# Values estimated by a neural network for real and hypothetical materials (not first-principles results)

crystal, space group, theory, refractive index n (λ → ∞)
AgHgVO4, C2, ML-r2SCAN shifted to the HSE06 gap, 2.2